Output of a DFT surrogate for materials that may not exist (not calculations).

We ran ML-r2SCAN+rVV10 with HSE06 band edges on P21/m MoTe2(001) on P42/mnm SnO2(100) (remark: this method failed a lab check) and found that its E_c − E_F at the interface is -0.3 eV.
We ran ML-r2SCAN on Ba2CaB2N2 (P2_1/m, #11) and found that its plasma energy ħω_p (r2SCAN) is 2.3 eV.
When Ba5ThTaN7 (Pbcm, #57) is calculated with ML-r2SCAN, quasi-harmonic to first order, the average linear CTE at room temperature (r2SCAN) is 11 ppm/°C.
We ran ML-r2SCAN on AuGa2 on AlSb(110) and found that its γ_int is 0.5 J/m^2.